# Machine-learning estimates for materials that may not exist

Crystal  Space group  Theory  Interband ε2 (1 eV)
Y$_{3}$ZrPd$_{12}$  P4/mmm  ML-r²SCAN  4.01